RaMgZnTeO6 (space group P2221) | ML-r²SCAN+U | vibrational Helmholtz free energy at 1000 K -238 meV atom⁻¹
Gd2YbVO6 (space group P21/c) | ML-r²SCAN+U | vibrational Helmholtz free energy at 1000 K -258 meV atom⁻¹
SrReF6 (space group R-3) | ML-r²SCAN | vibrational Helmholtz free energy at 1000 K -342 meV atom⁻¹
Y2Te4O11 (space group C2/c) | ML-r²SCAN | vibrational Helmholtz free energy at 1000 K -250 meV atom⁻¹
Ba2TiO(PO4)2 (space group Cc) | ML-r²SCAN | vibrational Helmholtz free energy at 1000 K -198 meV atom⁻¹
LaGaSe3 (space group C2/m) | ML-r²SCAN+rVV10 | vibrational Helmholtz free energy at 1000 K -452 meV atom⁻¹
Nb3Cu (space group R-3) | ML-r²SCAN | vibrational Helmholtz free energy at 1000 K -405 meV atom⁻¹
Y16Cu6Sn2Ir (space group P4mm) | ML-r²SCAN | vibrational Helmholtz free energy at 1000 K -481 meV atom⁻¹
NaBi2MnO6 (space group R3) | ML-r²SCAN+U | vibrational Helmholtz free energy at 1000 K -269 meV atom⁻¹
Li7TaPd3Se5O4 (space group C2/c) | ML-r²SCAN | vibrational Helmholtz free energy at 1000 K -304 meV atom⁻¹
KMnSb4S8 (space group R3m) | ML-r²SCAN | vibrational Helmholtz free energy at 1000 K -427 meV atom⁻¹
Zr3FeN (space group Cmcm) | ML-r²SCAN | vibrational Helmholtz free energy at 1000 K -323 meV atom⁻¹